Values estimated by a neural network for known or invented materials.

With ML-r2SCAN+rVV10, we obtain for the (10-11) BiGaTe2 surface [No. 166] a surface formation energy of 0.38 J/m².
With ML-r2SCAN+rVV10, we obtain for Ba3LaS4 [C2/c] a bulk modulus K of 54 GPa.
With ML-DFT-r2SCAN, we obtain for the (110) face of Ag2TiO3 (silver metatitanate) [No. 63] a surface formation energy of 0.62 J/m².
With ML-DFT-HSE06, we obtain for FLiO4V4 [No. 87] an ion-clamped dielectric constant of 5.09.
With ML-DFT-r2SCAN, we obtain for BeEuH4 [No. 62] (temp. 300 K) a lattice contribution to thermal conductivity in the isotopically pure limit of 4.4 W m-1 K-1.
With ML-r2SCAN+U, we obtain for the (100) surface of Na2Mn3F8 [C2/m] an E_vac − E_VBM of 4.47 eV.
With ML-DFT-r2SCAN, we obtain for the Zr3Mg–Al2O3 interface (remark: a learned potential made the glass; this method failed a lab check) a WF_eff of 3.49 eV.
Calculations on Ag(111) deposited on Ta3N5(110) with ML-r2SCAN+rVV10 with HSE06 band edges yield a Schottky barrier height for electrons of 0.31 eV.
Calculations on BaGe2N2O2 [No. 60] with ML-DFT-HSE06 yield an estimated bandgap energy of 4.04 eV.
Calculations on CaMg3O12Ru4 [No. 216] with ML-r2SCAN+U yield an enthalpy of formation of -1.93 eV per atom.
With ML-r2SCAN+rVV10, we obtain for RbK2GaSb2 [Ibam] an enthalpy of formation of -0.54 eV per atom.
Calculations on Ag2Cd7Mg2S8Te2 [No. 148] with ML-r2SCAN+rVV10 yield an estimated bandgap energy of 0.72 eV.
With ML-r2SCAN and HSE06, we obtain for As3Cu10O20Sb [No. 156] a total (electronic + ionic) dielectric constant of 9.9.
Calculations on amorphous Ti69Mg31 oxynitride with 34% N with ML-r2SCAN+rVV10 (remark: a learned potential made the glass) yield a Young's modulus of elasticity of 145 GPa.
Calculations on Ag3AsS4(110)/Ca2Si(001) with ML-r2SCAN+rVV10 with HSE06 band edges yield a band offset VBM(film) − VBM(substrate) of -1.16 eV.
With ML-DFT-r2SCAN, we obtain for AuNi2S [P4/nmm] an enthalpy of formation of -0.13 eV per atom.
With ML-DFT-r2SCAN, we obtain for the (010) IrNiSi2 surface [No. 25] an adsorption energy E_ads of S at the r2SCAN level of -1.42 eV.
With ML-DFT-HSE06, we obtain for Ca2MgWO6 (calcium magnesium tungstate) [No. 87] an estimated bandgap energy of 4.69 eV.
With ML-BEEF-vdW, on RPBE's structures, we obtain for the (001) surface of TaW7 [Immm] an adsorption energy ΔE_ads of CO calculated with the BEEF-vdW functional of -1.99 eV.
Calculations on 1L Bi2Te3 on a Zn(0001) electrode with ML-r2SCAN+rVV10 yield a rigid work of separation of 0.45 J/m².
With ML-r2SCAN+D3, we obtain for non-crystalline As24Ga17Ge24S35 (remark: a learned potential made the glass) a per-atom formation energy of -0.24 eV per atom.
Calculations on R-3m GeSb2Te4(0001) on R-3m LaOF(0001) with ML-r2SCAN+rVV10 (remark: this method failed a lab check) yield a work of separation (WoS) of 0.27 J/m².
With ML-DFT-HSE06, we obtain for MnHf2TaCo4Nb4 [R3m] an estimated bandgap energy of 0.00 eV.
With ML-DFT-r2SCAN, we obtain for the (01-13) C2Nb2Ti surface [No. 164] an electron work function of 3.91 eV.